Predictions of a model fitted to DFT for known or invented materials (not simulated directly):

ML-r2SCAN+rVV10 gives Pnma CuSbS2(001) on Pnma SrGd2O4(001) (remark: this method failed a lab check) a W_sep of 0.8 J/m^2.

ML-r2SCAN+rVV10 predicts that Pd(111)/TiB2(10-11) (remark: this method failed a lab check) has a W_sep of 4.3 J/m^2.

ML-r2SCAN+rVV10 predicts that R-3m RbTmS2(0001) on I4/mcm BaTe2(101) (remark: this method failed a lab check) has a W_sep of 0.3 J/m^2.

ML-r2SCAN+rVV10 predicts that CuAu3(111)/Nb(100) (remark: this method failed a lab check) has a W_sep of 3.5 J/m^2.

ML-r2SCAN+rVV10 predicts that CdZnTe2(001) [zincblende (100)]/RuP2(101) (remark: this method failed a lab check) has a W_sep of 1.1 J/m^2.

ML-r2SCAN+rVV10 predicts that TaIr3(100)/AlInN2(100) [wurtzite (11-20)] (remark: this method failed a lab check) has a W_sep of 3.7 J/m^2.

ML-r2SCAN+rVV10 gives Na(100)/Sb2S3(100) (remark: this method failed a lab check) a W_sep of 1.0 J/m^2.

ML-r2SCAN+rVV10 gives tetragonal ZrO2(001)/AcH2(111) (remark: this method failed a lab check) a W_sep of 1.7 J/m^2.